Estimates for ideal, clean interfaces

Calculations on Fm-3m Co(111) on P6/mmm TaB2(10-11) with surrogate r²SCAN+rVV10 yield an interfacial work of separation of 4.3 J/m2.
Calculations on a film of P-31m SrSb2O6(10-12) on I41/a SrZnF4(001) with surrogate r²SCAN+rVV10 yield an interfacial work of separation of 1.2 J/m2.